{"compound": "MgAg(Se2)2", "space_group": "C2", "system": "at 300 K", "method": "ML-r2SCAN", "lattice thermal conductivity without isotope scattering [W m-1 K-1]": 1.16}
{"compound": "PtCrSnO₆", "space_group": "P4₂nm", "system": "300 K", "method": "ML-r2SCAN", "lattice thermal conductivity without isotope scattering [W m-1 K-1]": 23.1}
{"compound": "CsGaP₂", "space_group": "P2₁/c", "method": "ML-r2SCAN", "Tr(κL)/3 of the isotopically pure material at 300 K (BTE, r2SCAN functional) [W m-1 K-1]": 1.81}
{"compound": "Ba₂CeSbO₆", "space_group": "C2/m", "system": "300 K", "method": "ML-r2SCAN+U", "lattice thermal conductivity without isotope scattering [W m-1 K-1]": 1.63}
{"compound": "SrCl₂", "space_group": "R-3m", "system": "temperature: 300", "method": "ML-r2SCAN+rVV10", "Tr(κL)/3 of the isotopically pure material at 300 K (BTE, r2SCAN functional) [W m-1 K-1]": 2.68}
{"compound": "In₅Ga₉Ge₆S₁₂O₈", "space_group": "P2₁/c", "method": "ML-r2SCAN+rVV10", "Tr(κL)/3 of the isotopically pure material at 300 K (BTE, r2SCAN functional) [W m-1 K-1]": 2.89}
{"compound": "AcAgO₂", "space_group": "P6₃/mmc", "system": "300 K", "method": "ML-r2SCAN", "lattice thermal conductivity without isotope scattering [W m-1 K-1]": 9.9}
{"compound": "BaAgYSe₃", "space_group": "P1", "system": "300 K", "method": "ML-r2SCAN+rVV10", "lattice thermal conductivity without isotope scattering [W m-1 K-1]": 1.21}
{"compound": "KGaTe₂", "space_group": "Pna2₁", "system": "temperature: 300", "method": "ML-r2SCAN", "Tr(κL)/3 of the isotopically pure material at 300 K (BTE, r2SCAN functional) [W m-1 K-1]": 0.50}
{"compound": "Zn₂NbInO₆", "space_group": "C2/m", "system": "300 K", "method": "ML-r2SCAN", "lattice thermal conductivity without isotope scattering [W m-1 K-1]": 5.2}
{"compound": "Lu2MnTiO6", "space_group": "P21/c", "system": "at 300 K", "method": "ML-r2SCAN+U", "lattice thermal conductivity without isotope scattering [W m-1 K-1]": 3.8}
{"compound": "MgBe2Te3", "space_group": "Cmc21", "system": "temperature: 300", "method": "ML-r2SCAN", "Tr(κL)/3 of the isotopically pure material at 300 K (BTE, r2SCAN functional) [W m-1 K-1]": 18.6}
{"compound": "LaIn₃O₆", "space_group": "P2₁/m", "system": "300 K", "method": "ML-r2SCAN", "lattice thermal conductivity without isotope scattering [W m-1 K-1]": 5.4}
{"compound": "AgAlS₂", "space_group": "P-4m2", "system": "300 K", "method": "ML-r2SCAN+rVV10", "lattice thermal conductivity without isotope scattering [W m-1 K-1]": 2.25}
{"compound": "HfMg2ZrN4", "space_group": "Cm", "system": "temperature: 300", "method": "ML-r2SCAN+rVV10", "Tr(κL)/3 of the isotopically pure material at 300 K (BTE, r2SCAN functional) [W m-1 K-1]": 16.6}
{"compound": "Ba₃MgSe₂S₂", "space_group": "R3m", "system": "300 K", "method": "ML-r2SCAN+rVV10", "lattice thermal conductivity without isotope scattering [W m-1 K-1]": 2.50}
{"compound": "KPO3", "space_group": "R-3", "method": "ML-r2SCAN+rVV10", "Tr(κL)/3 of the isotopically pure material at 300 K (BTE, r2SCAN functional) [W m-1 K-1]": 3.8}
{"compound": "Mg₂Zn₃SeS₄", "space_group": "Imm2", "system": "temperature: 300", "method": "ML-r2SCAN", "Tr(κL)/3 of the isotopically pure material at 300 K (BTE, r2SCAN functional) [W m-1 K-1]": 13.7}
{"compound": "DyIn₂Ga₃O₉", "space_group": "P6₃cm", "system": "temperature: 300", "method": "ML-r2SCAN", "Tr(κL)/3 of the isotopically pure material at 300 K (BTE, r2SCAN functional) [W m-1 K-1]": 12.3}
{"compound": "Al₂SeO₂", "space_group": "Imm2", "system": "300 K", "method": "ML-r2SCAN", "lattice thermal conductivity without isotope scattering [W m-1 K-1]": 22.7}
{"compound": "Se2Si4P", "space_group": "P-3m1", "system": "temperature: 300", "method": "ML-r2SCAN+D4", "Tr(κL)/3 of the isotopically pure material at 300 K (BTE, r2SCAN functional) [W m-1 K-1]": 26.5}
{"compound": "PtGeSeS₂", "space_group": "C2/m", "system": "300 K", "method": "ML-r2SCAN+rVV10", "lattice thermal conductivity without isotope scattering [W m-1 K-1]": 17.2}
{"compound": "Ga₄GeP₂Se", "space_group": "I-42m", "method": "ML-r2SCAN", "Tr(κL)/3 of the isotopically pure material at 300 K (BTE, r2SCAN functional) [W m-1 K-1]": 20.4}
{"compound": "RbNaEuNbO5", "space_group": "P4/nmm", "system": "at 300 K", "method": "ML-r2SCAN", "lattice thermal conductivity without isotope scattering [W m-1 K-1]": 3.04}